* Sr6Al3Bi3Se10S5 (No. 4): ML-r2SCAN+rVV10 (remark: without LO-TO splitting) highest phonon wavenumber at q = 0 (without LO–TO splitting) 476 cm^-1
* crystalline HfN deposited on a-HfO2: ML-r2SCAN (remark: a learned potential made the glass; this method failed a lab check) metal gate effective work function 3.55 eV
* MnTi deposited on a-Al2O3: ML-r2SCAN (remark: a learned potential made the glass) unrelaxed work of separation 3.31 J m⁻²
* V2C on AlAs(110): ML-r2SCAN with HSE06 band edges (remark: this method failed a lab check) Schottky barrier Φn 0.69 eV
* La11ZrC24 (No. 12): ML-DD-r2SCANH with spin-orbit coupling predicted band-gap energy 0.82 eV
* ZnLaAgS3(001) (No. 62): ML-r2SCAN surface formation energy 0.49 J m⁻²
* SrGe2F6 (No. 15): ML-HSE06 ε∞ 2.40
* Hf6Mg6Ta6Ti2C7 (No. 194): ML-r2SCAN predicted band-gap energy 0.00 eV